- Sn4Tm10O23 (Amm2): ML-r²SCAN0 static relative permittivity 12.3
- K(110) on YF3(111) (β-YF3 type): ML-r²SCAN+rVV10 with HSE06 band edges electron Schottky barrier 2.27 eV
- Zr2NiPt (Amm2): ML-r2SCAN estimated band gap 0.00 eV
- AgNbO3/Sr0.5Ca0.5HfO3 on BiScO3(001): an ML model of a dielectric-dependent hybrid+SOC (remark: this method failed a lab check) conduction-band edge of Sr0.5Ca0.5HfO3 above that of AgNbO3 2.98 eV
- Fe2InSm3O9 (Cmc21): ML-r²SCAN+U high-frequency dielectric constant ε∞ 4.92
- amorphous SiO2/HfO2 stack with an oxide layer whose cations are 50% europium and 50% titanium: ML-r2SCAN (remark: a learned potential made the glass; this method failed a lab check; the HfO2 is largely crystalline) Vth shift -0.224 V
- amorphous Si29.5B10.4O31.3N28.9: ML-r²SCAN with HSE06's shift (remark: a learned potential made the glass; this method failed a lab check) estimated Tauc bandgap Eg 5.09 eV
- amorphous Ta51Ti28La21 oxide: ML-r²SCAN+rVV10 (remark: a learned potential made the glass) elastic modulus (E) 94 GPa
- P63/mmc Ta2AlC(0001) on I-42d MgSiAs2(110): ML-r²SCAN+rVV10 with HSE06 band edges (remark: this method failed a lab check) electron Schottky barrier 0.48 eV
- amorphous Ge18.7Y14.8Ta5.4O37.3N23.8: an ML model of a learned potential specific mass 5.32 g/cm^3
- Sn1−xIx (x = 0.875)/Si1−xGex (x = 0.84375) heterostructure on a (001) GaAs substrate: ML-HSE06+SOC (remark: this method failed a lab check) conduction-band edge of Si0.15625Ge0.84375 above that of Sn0.125I0.875 0.10 eV
- AcCa2NaS4 (P2/m): ML-r²SCAN+rVV10 CBM effective mass 0.52 m_0
- amorphous Si24.6Ta7Al5.1O41.1N22.1: an ML model of a learned potential specific mass 3.81 g/cm^3
- amorphous Si33.9Sr3.4O45.8N16.9: ML-HSE06 (remark: a learned potential made the glass) estimated Eg (with band tails) 4.50 eV
- a-HfSiO4 covered by Cu3Ni: ML-r2SCAN (remark: a learned potential made the glass) rigid work of separation 0.81 J/m²
- Ga2V5Fe (P-4m2): ML-r2SCAN unscreened plasma frequency 2.40 eV